A fitted model's guesses for known or invented materials (not first-principles results):

amorphous As19Ge81 | ML-r2SCAN+D3 (remark: a learned potential made the glass) | predicted gap without tail states: 1.29 eV